# Properties predicted by machine learning for materials that may not exist

## Ni3Pt4Zn2 (C2/m)
ML-DFT (r2SCAN) results
plasma frequency: 4.45 eV

## Zn2Sn3P10Rh25 (I4mm)
ML-DFT (r2SCAN) results
plasma frequency: 2.53 eV

## Zr2B2C (R-3m)
ML-DFT (r2SCAN) results
plasma frequency: 4.47 eV

## Hf5Ga2As (Fmmm)
ML-DFT (r2SCAN) results
plasma frequency: 2.90 eV

## BaNdCu (Cmcm)
ML-DFT (r2SCAN) results
plasma frequency: 2.75 eV

## Sr2PdGe3 (P-31c)
ML-DFT (r2SCAN) results
plasma frequency: 2.89 eV

## VRu2Ir (Cmcm)
ML-DFT (r2SCAN) results
plasma frequency: 4.74 eV

## Sc3VC4 (Pm-3m)
ML-r2SCAN, from the Fermi surface results
mean plasma frequency: 3.62 eV

## LaHf4ScN4 (P-4m2)
ML-DFT (r2SCAN) results
plasma frequency: 3.53 eV

## Zr7Ti9N13 (P4mm)
ML-DFT (r2SCAN) results
plasma frequency: 3.97 eV

## YCo2Ge2 (P4/nmm)
ML-r2SCAN, from the Fermi surface results
mean plasma frequency: 3.12 eV

## Zr5CuZn3 (I-4)
ML-DFT (r2SCAN) results
plasma frequency: 1.98 eV